At the ML-HSE level, KTlGa2S4 [R-3m] shows an estimated bandgap energy of 2.25 eV.
At the ML-r²SCAN level, NaEu3Ge4O12 [Pca21] shows a plasma energy ħω_p of 0.48 eV.
According to ML-r²SCAN+rVV10, La2O3-ZnO-Nb2O5 glass (29.1 mol% ZnO and 14.5 mol% Nb2O5, balance La2O3) (remark: a learned potential made the glass) has a volumetric mass density of 6.00 g/cm^3.
At the ML-r²SCAN+rVV10 level, Si44F32B24 glass (ρ = 2.066 g/cm³) (remark: a learned potential made the glass) shows a Young's modulus of 85 GPa.
According to ML-r²SCAN+rVV10 with HSE06 band edges, a fcc Rh(111) contact on cubic CdF2(110) (remark: this method failed a lab check) has an n-type Schottky barrier height of 0.92 eV.
According to ML-GW (G₀W₀@r²SCAN), KSr3Al6Tl2F27 [C2] has an estimated bandgap energy of 9.45 eV.
At the ML-HSE06+SOC level, In0.4375Ga0.5625As0.1875P0.8125/MgS0.9375Se0.0625 on GaP(001) (remark: this method failed a lab check) shows a valence-band edge of In0.4375Ga0.5625As0.1875P0.8125 above that of MgS0.9375Se0.0625 of 2.11 eV.
According to ML-HSE06+SOC, In0.0625Ga0.9375Sb/In0.4375Al0.5625As0.5P0.5 on In0.25Al0.75Sb(001) (remark: this method failed a lab check) has a valence-band edge of In0.0625Ga0.9375Sb above that of In0.4375Al0.5625As0.5P0.5 of 0.70 eV.
According to ML-G0W0 with spin-orbit coupling, AlSCl [P-3m1] has an estimated bandgap energy of 5.78 eV.
At the ML-r²SCAN level, Sc2RhCd2 [I4/mmm] shows an estimated bandgap energy of 0.00 eV.
According to ML-r²SCAN, RhLu on amorphous HfO2 with 2 O/nm² between them (remark: a learned potential made the glass; this method failed a lab check) has a metal gate effective work function of 3.75 eV.
At the ML-HSE level, a C-on-N substitution in sinoite (Si2ON2) (remark: further charges may be stable) shows a transition level ε(+/0) measured from the VBM of 0.11 eV.
At the ML-DD-RSH-CAM level, the P vacancy in LiMgP [Fmm2] (remark: further charges may be stable) shows a transition level ε(0/-) measured from the VBM of 2.48 eV.
At the ML-HSE level, amorphous As8Te92 (remark: a learned potential made the glass) shows an estimated Eg (without band tails) of 1.11 eV.
At the ML-HSE06 on a learned potential's paths level, Na vacancy migration in NaZnCrF6 [P321] (ion charge: 1, path: the easiest) shows an Em of 0.80 eV.
At the ML-r²SCAN level, Si0.87La0.13O0.43N glass (remark: a learned potential made the glass) shows an ε(0) of 10.2.